Estimated by a model fitted to DFT

| crystal | space group | case | method | result |
|---|---|---|---|---|
| cubic BAs | F-43m | Nb on B's site next to a vacancy of As | ML-estimated HSE | binding energy E<sub>b</sub> for Nb<sub>B</sub><sup>×</sup> + V<sub>As</sub>′ → (Nb<sub>B</sub>-V<sub>As</sub>)′ (positive = bound) 2.76 eV |
| bixbyite indium(III) oxide | Ia-3 | Mn<sub>In</sub>-Ti<sub>In</sub> associate | ML-estimated HSE | binding energy E<sub>b</sub> for Mn<sub>In</sub><sup>•</sup> + Ti<sub>In</sub><sup>•</sup> → (Mn<sub>In</sub>-Ti<sub>In</sub>)<sup>••</sup> (positive = bound) -0.23 eV |
| zinc blende Si<sub>0.5</sub>Ge<sub>0.5</sub> | - | Y<sub>Ge</sub>-V<sub>Si</sub> associate, long-range-ordered alloy | ML-estimated HSE | binding energy E<sub>b</sub> for neutral defects (positive = bound) 2.1 eV |
| rhombohedral LAO | R-3c | Ca<sub>La</sub>-Ni<sub>i</sub> associate | ML-estimated HSE | binding energy E<sub>b</sub> for E<sub>F</sub> at midgap (positive = bound) 0.55 eV |
| m-hafnia | - | I<sub>O</sub>-Re<sub>Hf</sub> associate | ML-HSE | binding energy E<sub>b</sub> for I<sub>O</sub><sup>•</sup> + Re<sub>Hf</sub>′′ → (I<sub>O</sub>-Re<sub>Hf</sub>)′ (positive = bound) 1.98 eV |
| 3C-SiC | F-43m | Au on Si's site next to Te on Si's site | surrogate HSE | binding energy E<sub>b</sub> for Au<sub>Si</sub>′ + Te<sub>Si</sub><sup>••</sup> → (Au<sub>Si</sub>-Te<sub>Si</sub>)<sup>•</sup> (positive = bound) 1.01 eV |
| wurtzite AlN | P63mc | Sb on Al's site next to Se on N's site | estimated HSE | binding energy E<sub>b</sub> for Sb<sub>Al</sub><sup>••</sup> + Se<sub>N</sub><sup>•</sup> → (Sb<sub>Al</sub>-Se<sub>N</sub>)<sup>•••</sup> (positive = bound) -1.21 eV |
| α-Al2O3 | R-3c | Ca on Al's site next to interstitial N | estimated HSE | binding energy E<sub>b</sub> for Ca<sub>Al</sub><sup>×</sup> + N<sub>i</sub><sup>••</sup> → (Ca<sub>Al</sub>-N<sub>i</sub>)<sup>••</sup> (positive = bound) 1.29 eV |
| hexagonal gallium nitride | - | O<sub>N</sub>-Be<sub>i</sub> associate | ML-estimated HSE | binding energy E<sub>b</sub> for O<sub>N</sub><sup>•</sup> + Be<sub>i</sub><sup>••</sup> → (O<sub>N</sub>-Be<sub>i</sub>)<sup>•••</sup> (positive = bound) -1.23 eV |
| 2H-MoS2 | P63/mmc | As on S's site next to Ca on Mo's site | surrogate HSE | binding energy E<sub>b</sub> for As<sub>S</sub><sup>×</sup> + Ca<sub>Mo</sub>′ → (As<sub>S</sub>-Ca<sub>Mo</sub>)′ (positive = bound) 0.66 eV |
| A-type lanthana | - | C<sub>O</sub>-Se<sub>O</sub> associate | ML-estimated HSE | binding energy E<sub>b</sub> for C<sub>O</sub><sup>••</sup> + Se<sub>O</sub><sup>×</sup> → (C<sub>O</sub>-Se<sub>O</sub>)<sup>••</sup> (positive = bound) 1.33 eV |
| h-boron nitride | - | Nb<sub>B</sub>-O<sub>i</sub> associate | estimated HSE | binding energy E<sub>b</sub> for Nb<sub>B</sub><sup>×</sup> + O<sub>i</sub>′ → (Nb<sub>B</sub>-O<sub>i</sub>)′ (positive = bound) 3.63 eV |
| diamond cubic Si | Fd-3m | interstitial C next to interstitial Mn | ML-HSE | binding energy E<sub>b</sub> for E<sub>F</sub> at the VBM (positive = bound) 1.4 eV |
| α-SnO | P4/nmm | Cl on O's site next to Na on Sn's site | ML-predicted HSE | binding energy E<sub>b</sub> for neutral defects (positive = bound) 1.06 eV |
| cubic diamond (carbon) | - | Nb<sub>C</sub>-Cl<sub>i</sub> associate | ML-estimated HSE | binding energy E<sub>b</sub> for Nb<sub>C</sub>′ + Cl<sub>i</sub>′ → (Nb<sub>C</sub>-Cl<sub>i</sub>)′′ (positive = bound) 1.87 eV |
| zircon-type ZrSiO<sub>4</sub> | - | Cu<sub>Zr</sub>-Sn<sub>Si</sub> associate | ML-predicted HSE | binding energy E<sub>b</sub> for Cu<sub>Zr</sub><sup>×</sup> + Sn<sub>Si</sub><sup>×</sup> → (Cu<sub>Zr</sub>-Sn<sub>Si</sub>)<sup>×</sup> (positive = bound) 0.61 eV |